Surrogate-model predictions

Compound & Theory & Remark & Work of separation [J/m²] \\
\hline
diniobium carbide (0001)/Cu3Au(111) interface & ML-predicted r²SCAN+rVV10 & this method has passed no lab check, and failed one on pairs that react & 4.07 \\
film of tetragonal TiAlN2(001) [rock salt (100)] on fcc aluminum(111) & ML-predicted r²SCAN+rVV10 & - & 1.79 \\
film of monoclinic titanium monoxide (201) on body-centered tetragonal indium(101) & ML-predicted r²SCAN+rVV10 & - & 1.67 \\
film of cubic BaNbO3(100) on cubic silicon(100) & ML-predicted r²SCAN+rVV10 & this method failed a lab check: work of separation & 1.49 \\
film of B2 TiRe(110) on tetragonal silver pertechnetate (001) & ML-predicted r²SCAN+rVV10 & this method failed a lab check: work of separation & 3.72 \\
film of rhombohedral diyttrium carbide (0001) on trigonal tantalum hemicarbide (10-10) & ML-predicted r²SCAN+rVV10 & - & 3.99 \\
film of antiperovskite Ti3AlN(110) on α-Pt2Si(101) & ML-predicted r²SCAN+rVV10 & - & 4.18 \\
Ag(001) on WB(112) (α-MoB structure) & ML-predicted r²SCAN+rVV10 & this method has passed no lab check, and failed one on pairs that react & 2.3 \\
Pm-3n Mo3Ge(100) on Pnma ThS2(011) & ML-predicted r²SCAN+rVV10 & this method failed a lab check: work of separation & 1.99 \\
film of orthorhombic CaAg(010) on rhombohedral iron borate (10-11) & ML-predicted r²SCAN+rVV10 & this method failed a lab check: work of separation & 2.52 \\
film of tetragonal Sr4As2O(001) on tetragonal Ba3In2O6(001) & ML-predicted r²SCAN+rVV10 & - & 0.9 \\
N-terminated ditantalum nitride (−12−11)/iridium(111) interface & ML-predicted r²SCAN+rVV10 & this method has passed no lab check, and failed one on pairs that react & 4.37 \\
film of cubic LaRh2(111) on β-TeO3(01-12) & ML-predicted r²SCAN+rVV10 & this method failed a lab check: work of separation & 4.39 \\
film of cubic strontium sulfide (100) on tetragonal germanium dioxide (110) & ML-predicted r²SCAN+rVV10 & - & 0.72 \\
film of hexagonal Nb3S4(10-10) on tetragonal HfSiS(001) & ML-predicted r²SCAN+rVV10 & - & 1.06 \\
film of tetragonal molybdenum dioxide (101) on hexagonal Pd2Ge(11-21) & ML-predicted r²SCAN+rVV10 & - & 1.79 \\
film of rhombohedral barium hexafluorogermanate (11-20) on tetragonal copper aluminum disulfide (101) & ML-predicted r²SCAN+rVV10 & - & 0.41 \\
Fm-3m K2Te(110) on Pm-3m SrTiO3(100) & ML-predicted r²SCAN+rVV10 & - & 0.66 \\
film of orthorhombic ZrPtGe(100) on bcc niobium(110) & ML-predicted r²SCAN+rVV10 & - & 3.73 \\
I4/mmm Bi2O2Se(101) on I4/mcm RbN3(101) & ML-predicted r²SCAN+rVV10 & - & 0.38 \\
film of L12 VIr3(111) on tetragonal Hf2Ge(112) & ML-predicted r²SCAN+rVV10 & - & 4.55 \\
film of hexagonal tungsten mononitride (10-12) on hexagonal BaAg5(0001) & ML-predicted r²SCAN+rVV10 & - & 2.46 \\
Al-terminated titanium aluminum carbide 312 (0001)/yttrium(0001) interface & ML-predicted r²SCAN+rVV10 & this method has passed no lab check, and failed one on pairs that react & 2.97 \\
film of titanium disilicide (010) [Cmcm] on fcc rhodium(111) & ML-predicted r²SCAN+rVV10 & - & 5.12 \\
hafnium disilicide (101)/sodium(110) interface & ML-predicted r²SCAN+rVV10 & this method has passed no lab check, and failed one on pairs that react & 1.12 \\
film of rhombohedral PdCoO2(01-15) on orthorhombic GeAsSe(001) & ML-predicted r²SCAN+rVV10 & this method failed a lab check: work of separation & 1.33 \\
film of Heusler Co2MnGe(110) on tetragonal TiAlN2(110) [rock salt (100)] & ML-predicted r²SCAN+rVV10 & - & 2.47 \\
film of cubic BaMoO3(100) on β-PbF2(110) & ML-predicted r²SCAN+rVV10 & this method failed a lab check: work of separation & 1.3 \\
film of trigonal tantalum hemicarbide (0001) on tetragonal cobalt distannide (100) & ML-predicted r²SCAN+rVV10 & - & 3.15 \\
film of orthorhombic Zr3AlN(001) on rhombohedral CaSnF6(01-12) & ML-predicted r²SCAN+rVV10 & this method failed a lab check: work of separation & 3.38 \\
Fm-3m Rh(111) on Pa-3 SrN2O6(111) & ML-predicted r²SCAN+rVV10 & this method failed a lab check: work of separation & 0.63 \\
film of rhombohedral bismuth telluride (0001) on hexagonal potassium arsenide (0001) & ML-predicted r²SCAN+rVV10 & - & 0.44 \\